# Values estimated by a neural network for real and hypothetical materials

At the ML-DFT-r2SCAN level, ZrNb4Mo [P21] shows a mean linear thermal expansion at 300 K of 7 ppm/K. At the ML-DFT-r2SCAN level, orthorhombic AsMo₂ [Pbcn, no. 60] shows a mean linear thermal expansion at 300 K of 8 ppm/K. According to ML-r2SCAN, quasi-harmonic to first order, orthorhombic Cu₂Ru [Immm, no. 71] has a mean linear thermal expansion at 300 K by r2SCAN of 11 10⁻⁶/K. According to ML-r2SCAN, quasi-harmonic to first order, tetragonal Ba₇CaCd₇CoO₁₆ [I4̄2d, no. 122] has a mean linear thermal expansion at 300 K by r2SCAN of 12 10⁻⁶/K. At the ML-r2SCAN, quasi-harmonic to first order level, orthorhombic CoCuSi [Pnma, no. 62] shows a mean linear thermal expansion at 300 K by r2SCAN of 11 10⁻⁶/K. At the ML-r2SCAN, quasi-harmonic to first order level, trigonal Fe₂O₉Sr₃V [P3̄m1, no. 164] shows a mean linear thermal expansion at 300 K by r2SCAN of 13 10⁻⁶/K. According to ML-DFT-r2SCAN, Mn2Co21Li6 [P31m] has a mean linear thermal expansion at 300 K of 15 ppm/K. At the ML-r2SCAN, quasi-harmonic to first order level, trigonal Bi₂PdPt [P3₂21, no. 154] shows a mean linear thermal expansion at 300 K by r2SCAN of 13 10⁻⁶/K. According to ML-r2SCAN, quasi-harmonic to first order, rhombohedral BeO₁₂W₆ [R3, no. 146] has a mean linear thermal expansion at 300 K by r2SCAN of 4 10⁻⁶/K. According to ML-r2SCAN, quasi-harmonic to first order, TiFe40Zn7 [Cm] has a mean linear thermal expansion at 300 K by r2SCAN of 12 10⁻⁶/K. At the ML-r2SCAN+rVV10, quasi-harmonic to first order level, monoclinic Ce₆S₁₄Si₂Zn [C2/c, no. 15] shows a mean linear thermal expansion at 300 K by r2SCAN of 11 10⁻⁶/K. At the ML-r2SCAN, quasi-harmonic to first order level, LaCu24As7O32 [P-1] shows a mean linear thermal expansion at 300 K by r2SCAN of 10 10⁻⁶/K. According to ML-r2SCAN, quasi-harmonic to first order, cubic Nb₃Sb₂Te₅ [I4̄3m, no. 217] has a mean linear thermal expansion at 300 K by r2SCAN of 8 10⁻⁶/K. At the ML-DFT-r2SCAN level, triclinic As₂C₂O [P1, no. 1] shows a mean linear thermal expansion at 300 K of 14 ppm/K. At the ML-r2SCAN, quasi-harmonic to first order level, tetragonal O₄PtSn [I4₁md, no. 109] shows a mean linear thermal expansion at 300 K by r2SCAN of 3 10⁻⁶/K. At the ML-r2SCAN, quasi-harmonic to first order level, TiZn14Ge7Se26 [Amm2] shows a mean linear thermal expansion at 300 K by r2SCAN of 9 10⁻⁶/K.